Estimates, from a fitted model

For each compound: ML-estimated elastic constant C13 [GPa]; ML-estimated melting point [K]; ML-estimated highest Γ-point phonon frequency [cm⁻¹]; ML-estimated Debye θ [K]; ML-estimated incompressibility [GPa]
RbNaSO4 is 22.5 1000 1174 343 35.1
ErZn9Fe4Ge6 is 59 1100 312 364 110
Nb2Sn2MoH2O12 is 102 1400 1619 461 135
Cd2GeS4 is 31.6 1300 402 236 44.4
NaLiTeO4 is 38.5 1200 771 415 62
Ru0.4Nb0.6SeF9 is 8.9 400 812 199 13.4
VGe2 is 58 1400 288 492 135
CaMgGe2O6 is 66 1700 878 519 107
Sn3P4 (#176) is 26.2 890 357 270 41.9
Sb6PtW6O35 is 81 1400 991 428 111
Fe0.97Co0.03O2H2 is 31.9 840 3573 441 51
HgMoSe3 is 22.5 1200 321 177 43.0
TmMg2Co2C is 51 1300 579 358 101
ZnSn6Pt4 is 89 1200 188 210 120
RbNaSeO4 is 19.7 940 924 285 29.6
Sr2SiS4 (#148) is 31.3 1600 552 266 41.2
Ag0.05Ni0.95 is 152 1600 298 437 180
Y2Ta is 38.1 1800 158 221 62
CuWF6 is 23.6 700 632 221 23.0
Ni0.94Co0.06B1.97 is 168 1700 873 754 243